Formula & Symmetry & Functional & Shear modulus [GPa] \\
\hline
Ti5ZnB3N2 & Cmcm & ML-PBEsol & 161 \\